# Surrogate-model predictions for materials that may not exist

formula; space group; method; K [GPa]
AlFe6Ni9Ru2; Cmmm, #65; ML-r2SCAN; 204
ZrCu2Mo; Ama2, #40; ML-r2SCAN; 164